Estimated by a model fitted to DFT

crystal, functional, remark, W_sep [J/m²]
P4/mmm NbRu(101) on F-43m LuNiSb(110), ML-r2SCAN+rVV10, this method failed a lab check: work of separation, 3.25
P-6m2 WC (11-20) on a Pm-3m PrB6 (111) substrate, ML-r2SCAN+rVV10, -, 3.41
P4/nmm SnO (001) on an I4/mmm Bi2O2Se (103) substrate, ML-r2SCAN+rVV10, -, 0.41
P4132 Nb3Al2C (100) on a P2/c InNbO4 (010) substrate, ML-r2SCAN+rVV10, this method failed a lab check: work of separation, 2.46
Fm-3m CoSi2 (110) on a Fd-3m PrPt2 (110) substrate, ML-r2SCAN+rVV10, -, 3.5
Pm-3m ZrRh3(111) on Fm-3m Ag(100), ML-r2SCAN+rVV10, -, 2.93
P42/nmc Nb4O5 (201) on a P-3m1 Er2O2Se (0001) substrate, ML-r2SCAN+rVV10, this method failed a lab check: work of separation, 2.02
Pnma SrNbO3 (101) on a Fm-3m Ca (110) substrate, ML-r2SCAN+rVV10, -, 1.76
Fd-3m ScNi2 (100) on an I4/mcm W5Si3 (100) substrate, ML-r2SCAN+rVV10, -, 4.15
Pm-3m MgPd(100) on Fm-3m K2O(111), ML-r2SCAN+rVV10, this method failed a lab check: work of separation, 0.6
Fd-3m CoAl2O4(111) on Pnma NdRhO3(011), ML-r2SCAN+rVV10, -, 2.67
Pm-3m Ba3SnO (110) on a Pm-3m TbHg (100) substrate, ML-r2SCAN+rVV10, -, 1.2
Im-3m Ta (111) on a P-3m1 La2O3 (0001) substrate, ML-r2SCAN+rVV10, this method failed a lab check: work of separation, 2.06
Fm-3m Ir2P(110) on P4/mmm CoPt(001), ML-r2SCAN+rVV10, -, 4.52
I-4 Cu2ZnSnS4(100) on R-3c LaAlO3(01-12), ML-r2SCAN+rVV10, -, 1.09
P4/mbm Nb3Si2(110) on P-31m InSiTe3(0001), ML-r2SCAN+rVV10, this method failed a lab check: work of separation, 1.66